compound & space group & method & clamped-ion polarisability [Å³ per formula unit] \\
\hline
Rb$_{6}$Hg$_{3}$Te$_{4}$Se$_{2}$ & P1, no. 1 & ML-HSE06 & 70 \\
Zn$_{2}$Tc$_{3}$MoO$_{11}$ (zinc technetium molybdenum oxide) & C2/c, no. 15 & ML-HSE06 & 28.9 \\
BaPtO3 & P21/m & ML-r²SCAN & 10.7 \\
Sr$_{6}$TeO$_{3}$S$_{2}$ & C2/m, no. 12 & ML-r2SCAN and r2SCAN+rVV10 & 35.6 \\
K$_{4}$CdSi$_{2}$HgS$_{8}$ & Pmn2$_{1}$, no. 31 & ML-r²SCAN & 47.5 \\
Ba$_{10}$(VO$_{4}$)$_{6}$S & P$\bar{3}$, no. 147 & ML-r²SCAN & 76 \\
Al1 Ca2 S5 Sc1 & No. 15 & ML-r2SCAN and r2SCAN+rVV10 & 27.6 \\
Cs$_{3}$BP$_{2}$ & C2/c, no. 15 & ML-r2SCAN and r2SCAN+rVV10 & 27.5 \\
LiAlGe4O10 & P2/c & ML-r²SCAN & 17.9 \\
Na$_{2}$InAlSe$_{4}$ (sodium indium aluminum selenide) & P$\bar{1}$, no. 2 & ML-r2SCAN and r2SCAN+rVV10 & 27.9 \\
Cs$_{2}$VF$_{6}$ (cesium vanadium fluoride) & P3m1, no. 156 & ML-r2SCAN+U and HSE06 & 11.8 \\
AgGa$_{5}$Te$_{8}$ (silver gallium telluride) & P$\bar{4}$2m, no. 111 & ML-r2SCAN and r2SCAN+rVV10 & 80 \\
Sc$_{2}$Fe$_{2}$Ni$_{7}$O$_{13}$ (scandium iron nickel oxide) & C2/c, no. 15 & ML-HSE06 & 32.9 \\
KTa$_{2}$O$_{7}$Sn & P$\bar{1}$, no. 2 & ML-HSE06 & 19.9 \\
NaLaS2 & R-3m & ML-r2SCAN and r2SCAN+rVV10 & 13.4 \\
RbHfF$_{5}$ (rubidium hafnium fluoride) & Cmce, no. 64 & ML-r²SCAN & 7.3 \\
GaAl(BiO$_{3}$)$_{2}$ & R$\bar{3}$, no. 148 & ML-r²SCAN & 16.7 \\
Fr$_{2}$Ca(HfO$_{3}$)$_{2}$ & R$\bar{3}$m, no. 166 & ML-HSE06 & 20.8 \\
Ba$_{10}$(VO$_{4}$)$_{6}$Se & P$\bar{3}$, no. 147 & ML-r²SCAN & 76 \\
δ-LiAlO$_{2}$ & - & ML-HSE06 & 3.05 \\
MgCl2 & I-42d & ML-r2SCAN and r2SCAN+rVV10 & 6.51 \\
Ag$_{2}$Er$_{2}$B$_{2}$TeO$_{10}$ & P2$_{1}$/c, no. 14 & ML-r²SCAN & 23.6 \\
CaAu$_{2}$PbSe$_{4}$ (calcium gold lead selenide) & I222, no. 23 & ML-HSE06 & 36.5 \\
Ba$_{2}$LaNbO$_{6}$ (barium lanthanum niobium oxide) & Fm$\bar{3}$m, no. 225 & ML-HSE06 & 20.0 \\